Rough figures, taken from calculations and perturbed at random.

For the Al–vacancy pair moving on the Zr sublattice in tetragonal zirconia (charge state -5) (remark: The guest and the vacancy have formal charges of one sign, so they may repel, and be kept together only by the definition; With this defect the whole of the smaller supercell can distort from the tetragonal structure, and fall in r2SCAN by 0.8 eV; The lowest form's or the saddle's largest moves, in the smaller cell and then in HSE06, add up to over 0.8 Å, so HSE06's value is less sure), the approximate r²SCAN highest TS energy among impurity hops is 2.0 eV.
For a system consisting of the Si–vacancy pair moving on the Al sublattice in corundum alumina (charge state -2), the approximate HSE06 highest TS energy among impurity hops is 2.2 eV.
For the Be–vacancy pair moving on the Ga sublattice in wurtzite gallium nitride (charge state -4) (remark: The guest and the vacancy have formal charges of one sign, so they may repel, and be kept together only by the definition), the highest TS energy among impurity hops expected from approximate r²SCAN is 2.11 eV.
Q: What is the approximate r²SCAN highest TS energy among impurity hops for the N–vacancy pair moving on the O sublattice in polar orthorhombic hafnium oxide (charge state -1) (remark: The program warned of excitonic_instability at the lowest form or on the highest hop, so an electronic state may not be the lowest; At the highest saddle the closed shell isn't the lowest electronic state; If the spin changes on the way, to 2 unpaired electrons, the barrier in HSE06 could be as low as 3.03 eV)? A: about 2.75 eV.
Note on the In–vacancy pair moving on the Ca sublattice in fluorite-type calcium fluoride (charge state -1): highest TS energy among impurity hops with approximate r²SCAN is about 2.89 eV.
Q: What is the approximate r²SCAN highest TS energy among impurity hops for Mo migration by the vacancy mechanism in Ti (P63/mmc, hcp, on Ti's site, paired with a vacancy of Ti)? A: 0.83 eV.
When the N–vacancy pair moving on the O sublattice in zircon-type ZrSiO$_{4}$ (charge state +1) (remark: In r2SCAN a form with the empty site further from the guest, or the host further rearranged, lies up to 0.5 eV below the lowest compact form; The r2SCAN search in 96 sites also met a path whose top is at only about 1.8 eV) is treated with approximate HSE06, the highest TS energy among impurity hops is 1.9 eV.
Approximate HSE06 highest TS energy among impurity hops for Ge migration by the vacancy mechanism in Sc2O3 (Ia-3, bixbyite, on Sc's site, paired with a vacancy of Sc, charge -2): about 2.3 eV.
In the case of Mg migration by the vacancy mechanism in Ir (Fm-3m, fcc, on Ir's site, paired with a vacancy of Ir), the highest TS energy among impurity hops from approximate r²SCAN is 0.49 eV.
Within the approximate HSE06 approximation, the highest TS energy among impurity hops for the Fe–vacancy pair moving on the Al sublattice in corundum alumina (charge state -3, unpaired electrons: 5) (remark: 1 of the search's elastic bands or relaxations gave no result, which could hide a lower path) takes the value 1.84 eV.
Note that the approximate r²SCAN highest TS energy among impurity hops for Pt migration by the vacancy mechanism in Ti (P63/mmc, hcp, on Ti's site, paired with a vacancy of Ti) is 1.04 eV.
With exchange and correlation described by approximate r²SCAN, the highest TS energy among impurity hops for the Al–vacancy pair moving on the B sublattice in zinc-blende boron nitride (charge state -3) is about 0.5 eV.
